Machine-learning estimates, not calculations

{"compound": "zinc blende SiC", "system": "complex of a substitutional bromine impurity at the carbon site and a substitutional vanadium impurity at the carbon site", "method": "ML-estimated DFT-HSE06", "remark": "shallow levels aren't counted", "(2+/+) defect level above the top of the valence band [eV]": 1.53}
{"compound": "α-quartz SiO2", "system": "Hf_Si–N_i complex", "method": "surrogate DFT-HSE06", "remark": "shallow levels aren't counted", "(2+/+) defect level above the top of the valence band [eV]": 0.78}
{"compound": "AlN", "system": "Hf_Al–Ta_Al complex", "method": "ML-DFT-HSE06", "remark": "shallow levels aren't counted", "(+/0) defect level above the top of the valence band [eV]": 4.36}
{"compound": "molybdenite (MoS2)", "space_group": "P63/mmc", "system": "W_Mo–Na_i complex", "method": "ML-DFT-HSE06", "binding energy of the complex (W_Mo^{×} + Na_i^{•} ⇌ (W_Mo-Na_i)^{•}, positive means attraction) [eV]": -0.1}